A machine-learned model estimated all of the following values to approximate the stated functional; they are not calculations or measurements. Some random noise has been added.

Our ML-HSE06 estimate of the binding energy for the Na_i defect and interstitial H in adjacent positions in the CdTe lattice (remark: all defects neutral) is 0.73 eV.
Next is ZrSiO4 (I41/amd) containing Hf substituting for Zr and F substituting for O as nearest neighbours, where ML-HSE06 puts the binding energy (cost of moving the two defects far apart, all species neutral) at 1.24 eV.
Method: ML-HSE06; property: trap binding energy (last interstitial only, all species neutral, positive if trapped); structure: germanium containing an interstitial Mn atom attached to the vacancy-centred P2V cluster; value: about 4.0 eV.
System: germanium with an extra N atom between lattice sites sitting right next to Te at a site normally held by Ge; functional: ML-HSE06; pair stabilization energy (energy saved by combining two neutral defects into a neutral complex): about 1.44 eV.
According to ML-r2SCAN, the bulk-to-interface transfer energy (dopant energy at the best interface site minus that in the semiconductor) for an extra C atom between lattice sites in the interfacial region of NiSi2/Ge(111) (remark: an idealized interface) equals -1.62 eV.
